Ni7GaB2 (space group I4/mmm)
functional: ML-DFT-r2SCAN
elastic shear modulus: 88 GPa